Properties predicted by machine learning for possibly hypothetical materials (not first-principles results):

Hg4Ag3Cd2Al3S12 [Pmn2_1, orthorhombic]
functional: ML-r2SCAN+rVV10 and r2SCAN
elastic constant C33: 88 GPa

Pb12Ag2Ca2Se12S3 [C2/m, monoclinic]
functional: ML-r2SCAN+rVV10
elastic constant C33: 82 GPa

Os3CrTi4 [P4/mmm, tetragonal]
functional: ML-r2SCAN
elastic constant C33: 382 GPa

Pt4Cu6In3Y3 [P-62m, hexagonal]
functional: ML-r2SCAN
elastic constant C33: 165 GPa

MgMnPt6 [Pmm2]
functional: ML-r2SCAN
elastic constant C33: 314 GPa

Co4Sb2O9 [Aea2, orthorhombic]
functional: ML-r2SCAN
elastic constant C33: 238 GPa

Pt5SnGe [P4/mmm]
functional: ML-r2SCAN
elastic constant C33: 299 GPa

PuPH5C2F9 [C2/c]
functional: ML-r2SCAN+rVV10
elastic constant C33: 53 GPa

Pb9Ag5 [R-3]
functional: ML-r2SCAN
elastic constant C33: 66 GPa

MnSr2F6 [I4/mmm, tetragonal]
functional: ML-r2SCAN+U
elastic constant C33: 112 GPa

NbSbO4 [Cm, monoclinic]
functional: ML-r2SCAN+rVV10
elastic constant C33: 122 GPa

CrV3Ta4 [P4/mmm, tetragonal]
functional: ML-r2SCAN
elastic constant C33: 274 GPa

Al2Ni4La3 [C2/m, monoclinic]
functional: ML-r2SCAN
elastic constant C33: 108 GPa

AuVTi2N [P4/mmm, tetragonal]
functional: ML-r2SCAN
elastic constant C33: 378 GPa

Cu4CaGe6 [P-6m2, hexagonal]
functional: ML-r2SCAN
elastic constant C33: 132 GPa

Ga2Rh3La [P6/mmm, hexagonal]
functional: ML-r2SCAN
elastic constant C33: 280 GPa

Ba7SrY14Zn7SO39 [P21/c]
functional: ML-r2SCAN
elastic constant C33: 213 GPa

SrIn3Cu3 [Amm2]
functional: ML-r2SCAN
elastic constant C33: 100 GPa

Pb3Mg2Sc3 [Immm, orthorhombic]
functional: ML-r2SCAN
elastic constant C33: 100 GPa

TmMnSi [Pnma]
functional: ML-r2SCAN
elastic constant C33: 156 GPa

Nd3Ca3Sb4Te12 [P-3m1, trigonal]
functional: ML-r2SCAN+rVV10
elastic constant C33: 51 GPa

Rh14CrNb4Mg7Y8 [P-4m2, tetragonal]
functional: ML-r2SCAN
elastic constant C33: 161 GPa

Ta2Nb6Mo [P-1]
functional: ML-r2SCAN
elastic constant C33: 253 GPa

MgCdS2 [P3m1]
functional: ML-r2SCAN+rVV10 and r2SCAN
elastic constant C33: 99 GPa